ML estimates for known or invented materials (not calculations):

With ML-r²SCAN, we obtain for Os2Zr7Ca4O23 [R-3, #148] a shear elastic modulus of 75 GPa.
Calculations on Ta3Mn4Fe2ZrCu2 [I4/mmm, #139] with ML-PBEsol yield a ΔE_f of -0.13 eV/atom.
Calculations on a film of Ti2AlN on InGaP2(110) with ML-r²SCAN yield an energy per unit interface area of -0.57 J m⁻².
With ML-r²SCAN, we obtain for the (023) surface of PdSc3N [Cmcm, #63] an electron work function of 3.38 eV.
Calculations on CuAsSe2 [Pna21, #33] with ML-r2SCAN+rVV10 yield an isotropic average of the lattice thermal conductivity tensor at 300 K without isotopic disorder (phonon Boltzmann equation, r2SCAN meta-GGA) of 2.30 W/m-K.
With ML-r2SCAN+rVV10, we obtain for a-C42H23Si35 (2.312 g/cm3) (remark: a learned potential made the glass) an elastic modulus of 186 GPa.
Calculations on substitutional Zn on the Cd site in CdCa2P2 [Cmc21, #36] with an ML model of the study of a defect (r2SCAN, against HSE06's band edges, with one trapped carrier's self-interaction removed) (remark: further charges may be stable) yield a defect formation enthalpy at mid-gap E_F under the growth conditions most favourable to the defect of 0.10 eV.
Calculations on a-Mo26W17Si11B46 (at.%) with ML-r²SCAN (remark: a learned potential made the glass) yield an energy of formation of -0.06 eV/atom.
Calculations on CsRb3Cr20S32 [C2/m] with ML-r²SCAN (remark: without LO-TO splitting) yield a top zone-centre optical mode of 389 cm^-1.
With ML-r2SCAN+rVV10, we obtain for AlCd3Ga2 [P63/mmc, #194] an estimated VBM–CBM gap of 0.00 eV.
With ML-HSE06+SOC, we obtain for the Ga0.25Al0.75As/Si0.1875Ge0.71875Sn0.09375 interface (substrate: GaAs(110)) (remark: this method failed a lab check) a valence band offset E_v(Al0.75Ga0.25As) − E_v(Si0.1875Ge0.71875Sn0.09375) of -1.11 eV.
Calculations on the B-terminated TiB2(0001) (aluminium diboride structure)/Ni(111) interface with ML-r2SCAN+rVV10 (remark: this method failed a lab check) yield an interface separation energy of 5.13 J m⁻².
Calculations on the (021) surface of ZnAg2F4 [Pbam, #55] (from the bulk band edges) with ML-r2SCAN+rVV10 yield an ionisation energy of 6.63 eV.
Calculations on the (011) surface of SiCd2Sb2 [Pnma, #62] with ML-r2SCAN+rVV10 yield a surface energy of 0.51 J m⁻².
Calculations on the (001) surface of ZrMgY [Pmmn, #59] with ML-RPBE yield a RPBE adsorption energy of H of -0.56 eV.
Calculations on Cu3Cr2La3P12 [P2/c, #13] with ML-r²SCAN yield an estimated VBM–CBM gap of 0.00 eV.
With ML-r²SCAN, we obtain for TiZrN2 [P63/mmc, #194] a shear elastic modulus of 180 GPa.
Calculations on amorphous Si48B31Al21 oxide with ML-r2SCAN+rVV10 (remark: a learned potential made the glass) yield a material density of 2.18 g/cc.
With ML-r2SCAN+rVV10, we obtain for Cu(110) (Fm-3m) grown on BaHI(001) (P4/nmm) (remark: this method failed a lab check) a work of separation per unit area of 0.58 J m⁻².
Calculations on a-Si7As8Sb7Se20S58 (at.%) with an ML model of a learned potential yield a mass density ρ_m of 2.92 g/cc.
Calculations on the arsenic–gallium anti-site defect pair in Ga2AsP [P-4m2, #115] (charge: 0) with ML-r2SCAN+rVV10 yield a swap energy ΔE_swap for two nearby atoms of 2.80 eV.
Calculations on a-TeO2–Ta2O5 (84.4 mol% TeO2, 15.6 mol% Ta2O5) with ML-r2SCAN with HSE06's shift (remark: a learned potential made the glass; this method failed a lab check) yield an estimated optical gap E_opt from Tauc extrapolation of 3.70 eV.
Calculations on SnS2(0001) (P-3m1) deposited on Ca3WO6(10-1) (P21/c) with ML-r2SCAN+rVV10 with HSE06 band edges yield a valence band offset E_v(SnS2) − E_v(Ca3WO6) of 0.28 eV.
With ML-r2SCAN+rVV10, we obtain for AuCuCs4As2 [Cc, #9] an electron effective mass of 0.47 m_0.